# Surrogate-model predictions

| crystal | symmetry | method | volume-normalised absorption cross-section of a small spherical particle in water over 400–700 nm [μm²/μm³] |
|---|---|---|---|
| V4AuSiCr2 | P-6m2 | ML-r2SCAN meta-GGA | 8.85 |
| NbNi2As2 | I4/mmm | ML-r2SCAN meta-GGA | 14.8 |
| TiWC | P3m1 | ML-r2SCAN meta-GGA | 11.5 |
| SrFe3V6 | R3m | ML-r2SCAN meta-GGA | 11.6 |
| Ni2Pt5Ge | Pbam | ML-r2SCAN meta-GGA | 14.4 |
| MgAg3Pd4 | Immm | ML-r2SCAN meta-GGA | 21.4 |
| Hf6Sc4Cu5Pt2Au3 | P42/mnm | ML-r2SCAN meta-GGA | 18.4 |
| Tb4Ti3N3 | P3m1 | ML-r2SCAN meta-GGA | 20.5 |
| Sr3YTe4 | Cmmm | ML-r²SCAN+rVV10 | 2.00 |
| CaYCo4 | R3 | ML-r2SCAN meta-GGA | 16.9 |
| Co15Ni2Pd | P-31m | ML-r2SCAN meta-GGA | 13.4 |
| Ge3Te4 | C2/m | ML-r²SCAN+rVV10 | 9.3 |
| BaIn2Ge2 | I4/mmm | ML-r2SCAN meta-GGA | 10.6 |
| MgRuIrGa2 | P4/nmm | ML-r2SCAN meta-GGA | 17.3 |
| YNbB4 | P6/mmm | ML-r2SCAN meta-GGA | 13.9 |
| CaMnNiP2 | I-4m2 | ML-r2SCAN meta-GGA | 17.4 |